| compound | symmetry | case | method | remark | result |
|---|---|---|---|---|---|
| amorphous Ge0.83Al0.17O1.721N0.13 | - | - | ML-HSE06 | a learned potential made the glass | predicted E_g including tail states 4.19 eV |
| amorphous Zr0.66Hf0.34O0.724N0.85 | - | - | ML-r2SCAN | a learned potential made the glass | ε_s 28.6 |
| Ba2Cu4Zn5 | C2/m | - | ML-r2SCAN | - | predicted band gap 0.00 eV |
| (101)-oriented TiTcP2 surface | Pnma | - | ML-r2SCAN | - | work function 4.50 eV |
| Zn2NiAl5B2 | P4/mbm | B migration by the vacancy mechanism, path: the easiest | ML-r2SCAN on a learned potential's paths | - | diffusion barrier 2.31 eV |
| La3InO6 | R-3 | O vacancy diffusion, ion charge: 2, path: the easiest | ML-r2SCAN on a learned potential's paths | - | diffusion barrier 0.75 eV |
| Er2GeO4Se | Pbcm | - | ML-r2SCAN, quasi-harmonic to first order | - | average linear CTE at 300 K (r2SCAN) 9.6 ×10⁻⁶ K⁻¹ |
| KC2HO2N10·H2O | P21/c | neutral N vacancy, N-rich | ML-r2SCAN | - | defect formation energy 0.25 eV |
| RbAuLi2Se2 | C2/m | - | ML-r2SCAN+rVV10 | - | electron effective mass m* 0.43 mₑ |
| 1L ZrS3/Pd(100) interface | - | - | ML-r2SCAN+rVV10 with HSE06 band edges | this method failed a lab check | n-type barrier height 0.46 eV |
| RbFe3(SO4)2(OH)6 | R-3m | - | ML-r2SCAN+U | without LO-TO splitting | maximum zone-center phonon frequency (no LO-TO splitting) 3690 1/cm |
| YbSi2(10-11)/Al(110) interface | - | - | ML-r2SCAN+rVV10 | this method failed a lab check | interfacial work of separation 1.64 J/m2 |